A fitted model's guesses (not simulated directly).

Q: What does ML-G0W0 with spin-orbit coupling give for SnHgSi2As4 in I-4?
A: The estimated energy gap is 0.41 eV.